Q: What does ML-r2SCAN+rVV10 with HSE06 band edges give for Heusler Co2FeGa (100) on a defect chalcopyrite ZnIn2Te4 (001) substrate, lattice match 2 (remark: this method failed a lab check)?
A: The barrier height ΦBn is 0.8 eV.

Task: estimate the ML-r2SCAN+rVV10 with HSE06 band edges result for hexagonal Hf (10-11) on a monoclinic Mg3P2O8 (011) substrate (remark: this method failed a lab check).
Answer: barrier height ΦBn 2.2 eV

Task: estimate the ML-r2SCAN+rVV10 with HSE06 band edges result for hexagonal La (0001) on a cubic InSb (110) substrate (remark: this method failed a lab check).
Answer: barrier height ΦBn -0.2 eV

Q: What does ML-r2SCAN+rVV10 with HSE06 band edges give for Fm-3m NdTe(100) on I4122 CdAs2(100) (remark: this method failed a lab check; 4f levels left out)?
A: The barrier height ΦBn is 0.0 eV.